Surrogate-model predictions

{"formula": "R-3m PtCoO2(0001) on P63/mmc V2AlC(0001)", "xc": "ML-predicted r2SCAN+rVV10", "ideal work of separation [J/m2]": 8.2}